Estimates for ideal, clean interfaces

When the monoclinic Cu₂SiS₃(010)/monoclinic AlNbO₄(110) interface is calculated with ML-predicted r²SCAN+rVV10, the W_sep is 1.18 J/m².
When the bcc Li(111)/cubic RbH(110) interface is calculated with ML-predicted r²SCAN+rVV10 (remark: this method failed a lab check: work of separation), the W_sep is 0.61 J/m².
We ran ML-predicted r²SCAN+rVV10 on P6422 TaSi2(10-10) on P-3m1 Ta2C(0001) and found that its W_sep is 4.35 J/m².
We ran ML-predicted r²SCAN+rVV10 on the monoclinic ZrTe₃(001)/tetragonal Cu₂CdSnS₄(001) interface (remark: this method failed a lab check: work of separation) and found that its W_sep is 0.37 J/m².
We ran ML-predicted r²SCAN+rVV10 on the tetragonal NbAs(001)/cubic FeNi₃(111) interface and found that its W_sep is 4.55 J/m².
When the orthorhombic Na₃AgO₂(001)/tetragonal BaO₂(001) interface is calculated with ML-predicted r²SCAN+rVV10, the W_sep is 0.62 J/m².
We ran ML-predicted r²SCAN+rVV10 on the rhombohedral PtTe(0001)/cubic ScAl₃(111) interface and found that its W_sep is 1.18 J/m².
We ran ML-predicted r²SCAN+rVV10 on the rock-salt InTe(100)/hexagonal Mg(0001) interface and found that its W_sep is 0.93 J/m².